Surrogate-model predictions

rhombohedral RbHoSe2 (0001)/hexagonal ZnS (10-10) [4H polytype] / ML-predicted r2SCAN+rVV10 / work of separation 0.2 J/m²
rhombohedral Ba3Nb2O8 (01-12)/trigonal SrZn2As2 (10-11) / ML-predicted r2SCAN+rVV10 / work of separation 0.8 J/m²
ζ-Fe2N-type W2C (010)/tetragonal Nb4O5 (100) / ML-predicted r2SCAN+rVV10 / work of separation 4.4 J/m²
Pm-3m Ti3AlC(100) on R-3m RbErO2(0001) / ML-predicted r2SCAN+rVV10 (remark: this method failed a lab check: work of separation) / work of separation 0.3 J/m²
monoclinic CuAl (11-2)/cubic LaP (100) / ML-predicted r2SCAN+rVV10 (remark: this method failed a lab check: work of separation) / work of separation 1.5 J/m²
rhombohedral RbNdS2 (0001)/cubic Li2Se (111) / ML-predicted r2SCAN+rVV10 / work of separation 0.3 J/m²
trigonal IrGe4 (10-11)/tetragonal Ni3P (100) / ML-predicted r2SCAN+rVV10 / work of separation 2.5 J/m²
cubic ScB12 (110)/rhombohedral SbI3 (01-12) / ML-predicted r2SCAN+rVV10 (remark: this method failed a lab check: work of separation) / work of separation 1.3 J/m²
P4/mmm TiAlN2(001) [rock salt (100)] on P-4m2 InGaP2(001) [zincblende (100)] / ML-predicted r2SCAN+rVV10 (remark: this method failed a lab check: work of separation) / work of separation 1.8 J/m²
Fd-3m TiW(100) [bcc (100)] on R-3c Ni3C(10-14) / ML-predicted r2SCAN+rVV10 / work of separation 5.1 J/m²
Y2O3 (110) (bixbyite structure) covered by Zn (0001) / ML-predicted r2SCAN+rVV10 (remark: this method failed a lab check: a work of adhesion's change between two substrates) / work of separation 1.1 J/m²
Cmcm TaB(001) on P63/mmc Co(0001) / ML-predicted r2SCAN+rVV10 / work of separation 4.3 J/m²
tetragonal TaMoN (001)/body-centered cubic Ta (110) / ML-predicted r2SCAN+rVV10 / work of separation 2.9 J/m²
tetragonal TiH2 (112)/cubic CoSi (100) / ML-predicted r2SCAN+rVV10 / work of separation 2.6 J/m²
Pm-3n W(100) on P6/mmm YCu5(10-10) / ML-predicted r2SCAN+rVV10 / work of separation 3.8 J/m²
rhombohedral PdCoO2 (0001)/α-GaF3 (10-14) / ML-predicted r2SCAN+rVV10 (remark: this method failed a lab check: work of separation) / work of separation 1.6 J/m²
trigonal ZrTe2 (0001)/tetragonal Hf3Te2 (001) / ML-predicted r2SCAN+rVV10 / work of separation 0.3 J/m²
tetragonal Ti4O5 (101)/tetragonal Sn (100) / ML-predicted r2SCAN+rVV10 / work of separation 2.3 J/m²
rhombohedral Ba3Nb2O8 (01-15)/orthorhombic Sr3Sn2O7 (100) / ML-predicted r2SCAN+rVV10 / work of separation 0.7 J/m²
cubic HfRu (110)/B1 ErAs (100) / ML-predicted r2SCAN+rVV10 / work of separation 2.3 J/m²
monoclinic Nb2O5 (001)/half-Heusler ThNiSn (110) / ML-predicted r2SCAN+rVV10 / work of separation 2 J/m²
TaN (11-20) [P-62m]/rhombohedral Y6WO12 (11-20) / ML-predicted r2SCAN+rVV10 (remark: this method failed a lab check: work of separation) / work of separation 1.3 J/m²
NaCl-type TbAs (100)/α-Li2O (111) / ML-predicted r2SCAN+rVV10 (remark: this method failed a lab check: work of separation) / work of separation 0.5 J/m²
SrMoO4 (001) (scheelite structure) covered by TiAl (101) / ML-predicted r2SCAN+rVV10 (remark: this method failed a lab check: a work of adhesion's change between two substrates) / work of separation 1.4 J/m²